Predictions of a model fitted to DFT for possibly hypothetical materials (not simulated directly):

When AlSb/GaAs on InAs(001) is calculated with ML-HSE06 + SOC (remark: this method failed a lab check), the hole barrier from the first layer into the second is -0.12 eV.
We ran ML-HSE06 + SOC on an In0.75Ga0.25As0.5P0.5/CdS1−xSex (x = 0.5625) heterostructure, coherently strained to (001)-oriented In0.75Al0.25As (remark: this method failed a lab check) and found that its hole barrier from the first layer into the second is 0.82 eV.
We ran ML-HSE06 + SOC on an InxGa1−xAs (x = 0.625)/InxAl1−xP (x = 0.6875) heterostructure, coherently strained to (001)-oriented InP (remark: this method failed a lab check) and found that its hole barrier from the first layer into the second is 0.51 eV.
When In0.4375Ga0.5625As/In0.0625Al0.8125Ga0.125As on In0.0625Al0.9375As(001) is calculated with ML-HSE06 + SOC (remark: this method failed a lab check), the hole barrier from the first layer into the second is 0.57 eV.
When an In0.8125Ga0.1875As0.1875P0.6875Sb0.125/In0.0625Ga0.9375As0.6875Sb0.3125 heterostructure, coherently strained to (001)-oriented GaAs is calculated with ML-HSE06 + SOC (remark: this method failed a lab check), the hole barrier from the first layer into the second is -0.33 eV.
We ran ML-HSE06 + SOC on an InAs1−xPx (x = 0.75)/InxAl1−xAs (x = 0.5625) heterostructure, coherently strained to (001)-oriented In0.375Al0.625As (remark: this method failed a lab check) and found that its hole barrier from the first layer into the second is -0.05 eV.
When an In0.25Ga0.75As0.5Sb0.5/AlP heterostructure, coherently strained to (001)-oriented InP is calculated with ML-HSE06 + SOC (remark: this method failed a lab check), the hole barrier from the first layer into the second is 1.14 eV.
We ran ML-HSE06 + SOC on an AlxGa1−xP (x = 0.125)/Ge heterostructure, coherently strained to (110)-oriented GaP (remark: this method failed a lab check) and found that its hole barrier from the first layer into the second is -1.41 eV.